Estimated by a model fitted to DFT

estimated r2SCAN+rVV10 run on FeCo(110) on top of Bi2O2Se(103) (remark: this method failed a lab check: work of separation) finished: work of separation W_sep = 1.9 J/m^2
estimated r2SCAN+rVV10 run on HoTl(100) on top of In(110) finished: work of separation W_sep = 2.1 J/m^2
estimated r2SCAN+rVV10 run on Pm-3m YPt3(111) on Pm-3m ZrIr3(111) finished: work of separation W_sep = 4.6 J/m^2
estimated r2SCAN+rVV10 run on Ru7B3(10-10) on top of YN(100) (remark: this method failed a lab check: work of separation) finished: work of separation W_sep = 2.6 J/m^2
estimated r2SCAN+rVV10 run on Cu(100) on top of Al4CO4(110) (remark: this method failed a lab check: work of separation) finished: work of separation W_sep = 0.8 J/m^2
estimated r2SCAN+rVV10 run on Cr(111) on top of TiTc(100) finished: work of separation W_sep = 5.3 J/m^2
estimated r2SCAN+rVV10 run on PrCd(111) on top of Co2MnSi(110) finished: work of separation W_sep = 2.8 J/m^2
estimated r2SCAN+rVV10 run on HfW2(111) on top of Pt(110) finished: work of separation W_sep = 6.3 J/m^2
estimated r2SCAN+rVV10 run on Bi4Si3O12(110) on top of Bi12SiO20(110) finished: work of separation W_sep = 1 J/m^2
estimated r2SCAN+rVV10 run on P63/mmc Nb2GaC(0001) on P-43m Cu3VS4(110) (remark: this method failed a lab check: work of separation) finished: work of separation W_sep = 3.1 J/m^2
estimated r2SCAN+rVV10 run on tetragonal ZrO2(001) on top of Sr2GeSe4(010) finished: work of separation W_sep = 0.7 J/m^2
estimated r2SCAN+rVV10 run on NaI(100) on top of tetragonal GeO2(100) finished: work of separation W_sep = 0.3 J/m^2
estimated r2SCAN+rVV10 run on Cr3C2(001) on top of CaO(100) (remark: this method failed a lab check: work of separation) finished: work of separation W_sep = 1.2 J/m^2
estimated r2SCAN+rVV10 run on P-6m2 WC(10-11) on I41/a SrAu2O4(112) (remark: this method failed a lab check: work of separation) finished: work of separation W_sep = 4.3 J/m^2
estimated r2SCAN+rVV10 run on TaS3(10-2) on top of Zr2Si(001) finished: work of separation W_sep = 3.1 J/m^2
estimated r2SCAN+rVV10 run on V3Si(100) on top of Nb(100) finished: work of separation W_sep = 4.7 J/m^2
estimated r2SCAN+rVV10 run on Nb4O5(101) on top of SrGa4(103) finished: work of separation W_sep = 1.8 J/m^2
estimated r2SCAN+rVV10 run on ThRh3(100) on top of MoSe2(0001) (remark: this method failed a lab check: work of separation) finished: work of separation W_sep = 1.7 J/m^2
estimated r2SCAN+rVV10 run on TiRu(111) on top of TiB2(0001) finished: work of separation W_sep = 5.2 J/m^2
estimated r2SCAN+rVV10 run on Os(0001) on V-ended V3Si(001) (A15 structure) (remark: this method has passed no lab check, and failed one on pairs that react) finished: work of separation W_sep = 5.1 J/m^2
estimated r2SCAN+rVV10 run on R-3c Ni3C(01-12) on Pnma Ca2Si(100) (remark: this method failed a lab check: work of separation) finished: work of separation W_sep = 2.7 J/m^2
estimated r2SCAN+rVV10 run on Li3Sb(110) on top of Ba2ZnAs2(010) finished: work of separation W_sep = 0.6 J/m^2
estimated r2SCAN+rVV10 run on MgF2(101) on top of B6O(10-11) finished: work of separation W_sep = 2 J/m^2
estimated r2SCAN+rVV10 run on CrSb(0001) on top of ZrSi(001) finished: work of separation W_sep = 2.5 J/m^2